However they are worded, all statements below give machine-learned estimates of the named method's results, not calculations or measurements. Some random noise has been added.

The value we adopt for the surrogate r2SCAN segregation energy per dopant atom of interstitial Mn at the interface between ScCo and Si(110) (remark: an idealized interface) is -1.86 eV.
Note on substitutional B on the Ga site with substitutional Sb on the O site as its nearest neighbour in InGaZnO4 (P2/m): binding energy (neutral pair relative to its separate neutral parts, positive if bound) with surrogate HSE06 is 1.2 eV.
Entry for Pd(001) deposited over 1.1e15 atoms/cm² of N on TaN-ended tungsten carbide-type TaN(10-11) (remark: this method has passed no lab check, and failed one on pairs that react): surrogate r2SCAN+rVV10 relaxed film-substrate work of separation = 1.6 J/m².
The segregation energy (dopant energy at the best interface site minus that inside the semiconductor) that surrogate r2SCAN assigns to Ge on the Si sublattice sitting between the amorphous Si0.7Ge0.3O2 film and the Si(001) surface (remark: an idealized interface; a learned potential made the glass) is about 0.4 eV.
With exchange and correlation described by surrogate r2SCAN, the interfacial segregation energy for Al on the Si sublattice at the interface between GdSi and Si(110) (remark: an idealized interface) is -0.35 eV.
The binding energy (separated minus paired, all defects neutral) obtained with surrogate HSE06 for one Si atom in place of a host O atom and Al substituting for Ti side by side in anatase TiO2 is 0.8 eV.
The short answer is that the surrogate r2SCAN interfacial segregation energy for Cl at an interstitial site in the interfacial region of HfGa2/Ge(001) (remark: an idealized interface) is -2.44 eV.
Note that the surrogate r2SCAN solute segregation energy (energy with the dopant at its preferred interface site less that with it in the semiconductor) for the Nb_i defect at the junction of Ag and Si(110) (remark: an idealized interface) is about -1.3 eV.
What does surrogate r2SCAN give for the interface segregation energy (referenced to the dopant inside the semiconductor, negative if the best interface site attracts it) of an extra Cr atom between lattice sites at the junction of HfOs and Si(110) (remark: an idealized interface)? -2.29 eV.
The surrogate r2SCAN+rVV10 functional places the work of adhesion (energy per area to part the interface into relaxed surfaces, leaving the impurity where the energy is lower) for Sb(0001) on YB6(111) (calcium hexaboride structure) with Ti at a coverage of 1.43 ML between them (remark: this method has passed no lab check, and failed one on pairs that react) at 2.1 J/m2.
We report the surrogate r2SCAN relaxed film-substrate work of separation for an overlayer of Zn(0001) on Ti-ended Ti2AlC(0001) (211 MAX structure) with an amount of F equivalent to 3/4 ML at the buried interface (remark: not checked against measurements) as about 0.07 J/m2.
